Calculated results with some random noise added

monoclinic HfO2, complex of the S_O substitutional defect and substitutional Sn on the Hf site at nearest-neighbour separation by approximate HSE06 (remark: a level of S_O–Sn_Hf may be missing) => binding energy of the pair in charge state -2 0.41 eV